# Properties predicted by machine learning for real and hypothetical materials (not calculations)

Q: What does ML-r²SCAN with HSE06 band edges give for the point defect Se_i in zinc scandium selenide (ZnSc2Se4) [Fd-3m] (remark: further charges may be stable)?
A: The transition level above valence band (+1/0) is 0.26 eV.

Task: estimate the ML-hybrid DFT (HSE06) result for the point defect Sc_W in scheelite-type calcium tungstate (remark: further charges may be stable).
Answer: transition level above valence band (+1/0) 1.76 eV

Q: What does ML-hybrid DFT (HSE06) give for the point defect Vac_Ac in SrAc2H4S2 [I4/mmm] (remark: further charges may be stable)?
A: The transition level above valence band (+1/0) is 0.90 eV.

Q: What does ML-hybrid DFT (HSE06) give for the point defect Mg_i in Mg2As2O7 (magnesium pyroarsenate) [P2_1/c] (remark: further charges may be stable)?
A: The transition level above valence band (+1/0) is 3.70 eV.

Task: estimate the ML-r²SCAN+rVV10 with HSE06 band edges result for the point defect Se_Hg in barium calcium mercury selenide (Ba3Ca9Hg4Se16) [I-42d] (remark: further charges may be stable).
Answer: transition level above valence band (+1/0) 0.51 eV

Q: What does ML-r²SCAN with HSE06 band edges give for Cd vacancy in Cd2Si2AsP3 [C2] (remark: further charges may be stable)?
A: The transition level above valence band (+1/0) is 0.22 eV.

Q: What does ML-hybrid DFT (HSE06) give for the point defect Sn_i in MoSe2 (molybdenum diselenide) [R3m] (remark: further charges may be stable)?
A: The transition level above valence band (+1/0) is 0.87 eV.

Q: What does ML-r²SCAN with HSE06 band edges give for the point defect Ir_Al in Al3Zn2BiIr2Se5O6 [P-1] (remark: further charges may be stable)?
A: The transition level above valence band (+1/0) is 0.37 eV.